Compound	Space group	System	Theory	Remark	Defect formation enthalpy with the Fermi energy at midgap [eV]
Mg₂ZnN₂	Cm, #8	Zn-on-Mg antisite, in the growth that favours it most	ML-r2SCAN with HSE06 band edges	further charges may be stable	0.32
LuAc₂AlO₆	R3̄, #148	Ac monovacancy, in the growth that favours it most	ML-r2SCAN with HSE06 band edges	further charges may be stable	-0.75
CaSiAs2S6	P-1	As vacancy, in the growth that favours it most	ML-r2SCAN+rVV10 with HSE06 band edges	further charges may be stable	1.19
Cu₂MgSiSe₃S	Cm, #8	Al at the Si position, in the growth that favours it most	ML-r2SCAN with HSE06 band edges	further charges may be stable	0.05